At the ML-HSE06 + spin-orbit coupling level, an In0.625Ga0.375As0.6875P0.3125/In0.125Ga0.875As0.8125P0.1875 heterostructure on GaAs0.6875Sb0.3125(001) (remark: this method failed a lab check) shows a CBO (In0.125Ga0.875As0.8125P0.1875 − In0.625Ga0.375As0.6875P0.3125) of 0.2 eV.

According to ML-HSE06 + spin-orbit coupling, an In0.5Al0.5As0.625Sb0.375/In0.6875Al0.3125As0.375Sb0.625 heterostructure on InAs(110) (remark: this method failed a lab check) has a CBO (In0.6875Al0.3125As0.375Sb0.625 − In0.5Al0.5As0.625Sb0.375) of 0.1 eV.